Predictions of a model fitted to DFT for possibly hypothetical materials (not simulated directly):

VRe7Br10Cl21 (space group P3) / ML-r2SCAN+rVV10 / hole mass 18 m_e
amorphous In60Sn22Zr9W9 oxide / ML-r2SCAN+rVV10 (remark: a learned potential made the glass) / density 6.7 g/cm³
CuGa2–BAs(001) interface / ML-r2SCAN meta-GGA / interface energy 0.7 J/m²
C12H8N2O6S (space group Pmn2_1) / ML-HSE06 hybrid DFT / estimated band gap 3.1 eV